These calculated values have been blurred a little, so none is exact

m-HfO₂, calcium-strontium pair (CaHf–SrHf) | approximate HSE06 (remark: the host may rearrange around Ca_Hf–Sr_Hf(0); the host may rearrange around Ca_Hf–Sr_Hf(-1)) | trap level E_t − E_v (0/-) 1.23 eV